Estimates for ideal, clean interfaces

| crystal | method | remark | work of separation [J/m²] |
|---|---|---|---|
| TiAl(101) on RuB2(210) (ruthenium diboride structure) | ML-predicted r2SCAN+rVV10 | this method has passed no lab check, and failed one on pairs that react | 3.95 |
| CdSe(0001)B (P63mc) on a WSe2(0001) (P63/mmc) substrate | ML-predicted r2SCAN+rVV10 | - | 0.33 |
| InGaP2(112) (P-4m2) [zincblende (110)] on a KTbS2(10-14) (R-3m) substrate | ML-predicted r2SCAN+rVV10 | - | 0.54 |
| TeO3(10-11) (R-3c) on a Si2N2O(010) (Cmc21) substrate | ML-predicted r2SCAN+rVV10 | - | 3.36 |
| Ir(111)/Si3N4(10−10) (β-silicon nitride structure) interface | ML-predicted r2SCAN+rVV10 | this method failed its lab check | 2.42 |
| TiSe2(0001) (P-3m1) on a NbB2(10-11) (P6/mmm) substrate | ML-predicted r2SCAN+rVV10 | - | 0.69 |
| Pnma LaBO3(011) on P42/mnm FeF2(101) | ML-predicted r2SCAN+rVV10 | - | 0.84 |
| ScPt(110) (Pm-3m) on a CaF2(111) (Fm-3m) substrate | ML-predicted r2SCAN+rVV10 | this method failed a lab check: work of separation | 0.88 |
| Sb(0001)/Pt-terminated PtCoO2(0001) (delafossite type) interface | ML-predicted r2SCAN+rVV10 | this method has passed no lab check, and failed one on pairs that react | 2.87 |
| CoAl(100) (Pm-3m) on a Ni3Sn4(100) (C2/m) substrate | ML-predicted r2SCAN+rVV10 | - | 4.1 |
| C(100) (Fd-3m) on a FeP2(101) (Pnnm) substrate | ML-predicted r2SCAN+rVV10 | - | 5.25 |
| ThOS(001) (P4/nmm) on a NaBr(100) (Fm-3m) substrate | ML-predicted r2SCAN+rVV10 | - | 0.71 |
| Fm-3m CoSi2(110) on Cmcm ScSi(111) | ML-predicted r2SCAN+rVV10 | - | 2.77 |
| CrB(111) (Cmcm) on an IrO2(110) (P42/mnm) substrate | ML-predicted r2SCAN+rVV10 | - | 2.75 |
| CuAl2(211) (I4/mcm) on a KCl(100) (Fm-3m) substrate | ML-predicted r2SCAN+rVV10 | this method failed a lab check: work of separation | 0.32 |
| Ru2Si(010) (Pnma) on a MgTe2O5(001) (Pbcn) substrate | ML-predicted r2SCAN+rVV10 | this method failed a lab check: work of separation | 1 |
| Pr2O3(100) (Ia-3) on a SiO2(001) (I-42d) substrate | ML-predicted r2SCAN+rVV10 | - | 2.28 |
| Ce(111) on Y2Si2O7(110) (thortveitite structure) | ML-predicted r2SCAN+rVV10 | this method failed a lab check: a work of adhesion's change between two substrates | 1.33 |
| TbHg(111) (Pm-3m) on a Ge(111) (Fd-3m) substrate | ML-predicted r2SCAN+rVV10 | this method failed a lab check: work of separation | 2.3 |
| ScSi(111) (Cmcm) on a La(100) (Fm-3m) substrate | ML-predicted r2SCAN+rVV10 | - | 1.92 |
| VNi3(001) (I4/mmm) on a BaSiF6(11-20) (R-3m) substrate | ML-predicted r2SCAN+rVV10 | this method failed a lab check: work of separation | 0.59 |
| VNi3(101) (I4/mmm) on a CaGe2O5(010) (P-1) substrate | ML-predicted r2SCAN+rVV10 | this method failed a lab check: work of separation | 2.32 |
| CoPt(001) (P4/mmm) on a CrB(021) (Cmcm) substrate | ML-predicted r2SCAN+rVV10 | - | 6.23 |
| ZrO2(100) (P42/nmc) on a ScPtSb(110) (F-43m) substrate | ML-predicted r2SCAN+rVV10 | - | 1.65 |